## tetragonal Co₅Be₃GeSi [P4/nmm], (111) surface plane
ML-r2SCAN results
adsorption energy of H by r2SCAN: -0.79 eV

## KTa0.25Sb0.75O3/PbHfO3 on LaScO3(001)
an ML model of a dielectric-dependent hybrid + spin-orbit coupling results
remark: this method failed a lab check
hole barrier from the first layer into the second: -1.21 eV

## monoclinic Ag₁₆Mg₈Ga₇AlF₅₆ [C2/m]
ML-r2SCAN+U results
energy of formation: -2.63 eV/atom

## rhombohedral strontium manganese iron sulfide (SrMn₉Fe₂S₁₆) [R-3m]
ML-r2SCAN results
energy of formation: -0.98 eV/atom